Estimated by a model fitted to DFT

crystal  space group  case  theory  remark  result
SiC  P63mc  H migration by the vacancy mechanism, 4H, on Si's site, paired with a vacancy of Si, charge -2  ML-estimated DFT-HSE06  -  migration barrier 4.42 eV
bixbyite In2O3  Ia-3  F on O's site next to Te on O's site  ML-estimated DFT-HSE06  -  association energy ((F_{O}-Te_{O})⁷⁺ from F_{O}⁺ + Te_{O}⁶⁺, energy released on pairing) -1.37 eV
ZnO  P63mc  N migration by the interstitial mechanism, wurtzite, charge +3  ML-DFT-r2SCAN  -  migration barrier 1.46 eV
polar orthorhombic HfO₂  Pca2₁, orthorhombic  silver–magnesium complex (Ag_{Hf}–Mg_{Hf})  ML-predicted DFT-HSE06  -  association energy (Fermi level at the host's own trapped hole's level, energy released on pairing) 0.48 eV
h-BN  P6₃/mmc, hexagonal  oxygen–selenium complex (O_{N}–Se_{N})  ML-estimated DFT-HSE06  -  association energy (neutral pair from neutral constituents, energy released on pairing) 1.34 eV
θ-Al₂O₃  -  interstitial palladium diffusion, +1 charge state  estimated DFT-HSE06  -  migration barrier 0.37 eV
HfO₄Zr  Pc, monoclinic  iron–sodium complex (Fe_{Zr}–Naᵢ), ordered mixed crystal  estimated DFT-HSE06  -  association energy ((Fe_{Zr}-Naᵢ)²⁻ from Fe_{Zr}³⁻ + Naᵢ⁺, energy released on pairing) 1.14 eV
beta-N₄Si₃  -  nitrogen–zinc complex (N_{Si}–Zn_{Si})  ML-estimated DFT-HSE06  shallow levels aren't counted  (2-/3-) charge transition level above the VBM 3.59 eV